Predictions of a model fitted to DFT for real and hypothetical materials

We ran ML-DFT-r2SCAN on Sr3Rh2Sn7 (space group Cmmm, orthorhombic) and found that its plasma frequency ω_p is 3.8 eV.

We ran ML-DFT-r2SCAN on Hf4Zr4ScN2 (space group Pbcm, orthorhombic) and found that its elastic shear modulus is 76 GPa.

We ran ML-DFT-r2SCAN on the (011) surface of SrFe2S4 (space group Cccm) and found that its ionisation energy is 6.1 eV.

When the NaTaxSb1−xO3 (x = 0.5)/NaSbO3 heterojunction, coherently strained to (001)-oriented AgNbO3 is calculated with an ML model of a dielectric-dependent hybrid+SOC (remark: this method failed a lab check), the conduction band offset of NaSbO3 with respect to NaTa0.5Sb0.5O3 is -2.2 eV.

When the MoTe2 monolayer/Al(110) interface is calculated with ML-r2SCAN+rVV10, the unrelaxed work of separation W_sep is 0.6 J m-2.

When Zn4TeS3 (space group P-43m) is calculated with ML-r2SCAN+rVV10, the average linear thermal expansion coefficient at 300 K is 7 10⁻⁶/K.

We ran ML-DFT-r2SCAN on Ba2CaO3 (space group Fddd, orthorhombic) and found that its predicted bandgap energy is 2.7 eV.

We ran ML-DFT-r2SCAN on HfInGa2 (space group I4/mmm, tetragonal) and found that its E_f is -0.3 eV/atom.

When amorphous Ta0.79Ge0.21O2.4 is calculated with ML-r2SCAN with HSE06's shift (remark: a learned potential made the glass; this method failed a lab check), the predicted Tauc bandgap E_g is 4.8 eV.

We ran ML-DFT-r2SCAN on the Th3Ti2Be35N30(1 1 0) surface (space group C222, orthorhombic) and found that its γ_surf is 1.6 J m-2.

When Mg4In6O13 (space group Iba2, orthorhombic) is calculated with ML-DFT-HSE06, the E_f is -2.0 eV/atom.

When Au2PbYO6 (space group P21) is calculated with ML-DFT-HSE06, the predicted bandgap energy is 1.4 eV.

When B3H6W2N3O9 (space group P4mm) is calculated with ML-r2SCAN+rVV10 (remark: without LO-TO splitting), the highest Γ-point phonon frequency is 3715 1/cm.

When V12Ge3Sb (space group Pmmm, orthorhombic) is calculated with ML-DFT-r2SCAN, the intrinsic resistivity at 300 K is 143 μΩ-cm.

When K2PtH4 (space group P4/mmm, tetragonal) (temperature: 300) is calculated with ML-r2SCAN+rVV10, the Tr(κ_L)/3 of the isotopically pure material at 300 K (BTE, r2SCAN functional) is 2.7 W/m·K.

When the orthorhombic LaLuO3(100)/cubic InP(100) heterointerface is calculated with ML-r2SCAN+rVV10 with HSE06 band edges, the valence band offset of LaLuO3 with respect to InP is -2.4 eV.

We ran ML-DFT-r2SCAN on TlAg4Pd24Se6 (space group P4/mmm, tetragonal) and found that its plasma frequency ω_p is 2.7 eV.

When Ti4GeO10 (space group I41/a, tetragonal) is calculated with ML-DFT-r2SCAN, the m_h* is 2.7 m₀.

We ran ML-DFT-r2SCAN on Mg6Cd2SeS7 (space group P-4m2, tetragonal) and found that its compression modulus is 59 GPa.

When Li2CoPd (space group Fm-3m, cubic) is calculated with ML-DFT-r2SCAN, the elastic shear modulus is 31 GPa.

When a film of TiSi2(010) (Cmcm) on trigonal SrZn2As2(10-11) is calculated with ML-r2SCAN+rVV10 (remark: this method failed a lab check), the interfacial work of separation is 1.3 J m-2.

When Cu alloyed with As (T = 850 K) is calculated with ML-DFT-r2SCAN, the segregation free energy at grain boundaries (ΔF_seg) is -0.6 eV.

When V on Lu's site in Lu4V2O11 (space group P-1) (in the growth that favours it most) is calculated with ML-r2SCAN with HSE06 band edges (remark: further charges may be stable), the formation energy with the Fermi level at midgap is 0.1 eV.

When AgNbO3/Sr0.5Ca0.5HfO3 on KTaO3(001) is calculated with an ML model of a dielectric-dependent hybrid+SOC (remark: this method failed a lab check), the valence band offset of AgNbO3 with respect to Sr0.5Ca0.5HfO3 is 1.2 eV.